# Predictions of a model fitted to DFT for possibly hypothetical materials (not calculations)

Formula & Symmetry & Method & Remark & Highest optical phonon frequency at Γ [cm⁻¹] \\
\hline
Ba$_2$ThS$_6$ & P4$_2$/nmc, no. 137 & ML-r²SCAN+rVV10 & without LO-TO splitting & 514 \\
TlGaSiO$_4$ & P31c, no. 159 & ML-r2SCAN & without LO-TO splitting & 1056 \\
Sr$_4$V$_2$WN$_2$O$_9$ & P6$_3$/mmc, no. 194 & ML-r²SCANh & without LO-TO splitting & 1081 \\
Sr2CoH6 & Fm-3m & ML-r2SCAN & without LO-TO splitting & 1636 \\
Bi$_2$InIrO$_6$ & C2/m, no. 12 & ML-PBEsol+U & without LO-TO splitting & 614 \\
Mn$_2$H$_8$Br$_3$N$_3$ & P-1, no. 2 & ML-r²SCAN+rVV10 & without LO-TO splitting & 3705 \\
Ge$_2$Pd$_2$O$_7$ & P1, no. 1 & ML-r²SCAN+U & without LO-TO splitting & 821 \\
Cu$_3$Al$_4$V$_6$O$_{24}$ & P1, no. 1 & ML-r²SCAN+U & without LO-TO splitting & 1021 \\
La$_2$Be$_2$O$_5$ & C2/m, no. 12 & ML-r2SCAN & without LO-TO splitting & 858 \\
KBe$_7$Ge$_3$Sb$_6$P$_3$ & I-4, no. 82 & ML-r2SCAN & without LO-TO splitting & 541 \\
NaH$_5$C$_2$SN$_4$ & P2$_1$/c, no. 14 & ML-r²SCAN+rVV10 & without LO-TO splitting & 3647 \\
KNaTeCl$_6$ & P312, no. 149 & ML-r²SCAN+rVV10 & without LO-TO splitting & 279 \\
PbAsSe$_2$Cl & P2$_1$/m, no. 11 & ML-HSE06+D3 & without LO-TO splitting & 290 \\
NaV$_3$Cu$_6$B$_4$O$_{19}$ & Pnnm, no. 58 & ML-PBEsol+U & without LO-TO splitting & 1267 \\
BaFeSe$_2$ & Cmcm, no. 63 & ML-r²SCAN+rVV10 & without LO-TO splitting & 254 \\
Sr$_3$ZnHg$_8$O$_{12}$ & P-1, no. 2 & ML-r²SCAN+U & without LO-TO splitting & 661 \\
SrCaNb$_2$O$_4$N$_2$ & P2$_1$, no. 4 & ML-HSE06 & without LO-TO splitting & 976 \\
ErBO$_3$ & P2$_1$/c, no. 14 & ML-r2SCAN & without LO-TO splitting & 1343 \\
NaCu3S3 & P-31m & ML-r2SCAN & without LO-TO splitting & 351 \\
V$_2$CoPd$_9$ & Pc, no. 7 & ML-r2SCAN & without LO-TO splitting & 242 \\
Cd$_3$Te$_2$S & Cmc2$_1$, no. 36 & ML-r²SCAN+rVV10 & without LO-TO splitting & 272 \\
Ca$_2$(AsO$_4$)Cl & P2$_1$/m, no. 11 & ML-r2SCAN & without LO-TO splitting & 888 \\
CaYO$_3$ & Ibca, no. 73 & ML-r2SCAN & without LO-TO splitting & 698 \\
CsLiCe$_2$Te$_2$S$_2$ & Cmcm, no. 63 & ML-r²SCAN+rVV10 & without LO-TO splitting & 378 \\